Estimates, from a fitted model

# ML-estimated band gap energy [electronvolts]; ML-estimated atomic volume Ω [Å³]
Al2GePbSe6, 2.0 26
Pr2Fe2S2O3 [Immm], 1.7 15.9
CdAl4As4Te [R3m], 1.9 25
Rb5Cr2CoCl13, 2.5 27
AgSc5S8, 1.9 21
Al0.9La0.1N, 4.8 11.2
Gd3WS7, 1.4 21
LuAgS2, 2.6 22
In1.73Ga0.27CuS3.5, 1.6 22
HgInPTe, 0.46 29
Cs2As4Ca3O14, 4.9 16.5
Ba2LaWO6 [P21/c, monoclinic], 1.3 15.8
In0.05Al0.95As, 2.2 23
Y2.7In0.3NiAlS7, 1.6 20
Sr2ZnTe3, 2.1 33
Ta0.57Hf0.5N0.5O1.43, 1.8 11.3
BiTeOs, 0.05 23
C6Cs2YCl3, 4.5 24
Ca0.7Sn0.3S, 2.3 24
Ir0.44Ti0.56Se2, 0.37 21
Ba2InSbO6, 3.1 14.1
Zn(YSe2)2, 1.8 26
CuBiSe2 [Pnma, orthorhombic], 0.71 24
Na3Fe3O8, 1.1 11.4